Estimated by a model fitted to DFT

Calculations on Cl occupying one O site paired with substitutional Ta on the Ga site at nearest-neighbour distance in beta-Ga2O3 (C2/m) with ML-HSE06 yield a defect-pair binding energy for Cl_O(+1) + Ta_Ga(+1) → Cl_O–Ta_Ga(+2) of -0.68 eV.

With ML-HSE06, we obtain for a complex of Sb replacing a Zn atom and substitutional Y on the In sublattice in crystalline InGaZnO4, with Ga and Zn ordered in rows (remark: shallow levels aren't counted) a +2/+1 thermodynamic level (from VBM) of 2.1 eV.

Calculations on C at a site normally held by B with a single W atom replacing B as its nearest neighbour in h-BN (P63/mmc) with surrogate HSE06 (remark: shallow levels aren't counted) yield a transition level above valence band (0/-1) of 4.65 eV.

With surrogate HSE06, we obtain for the +4 state of interstitial Hf atoms in ZnS (F-43m) (zinc-blende) a rate-limiting migration barrier of 1.77 eV.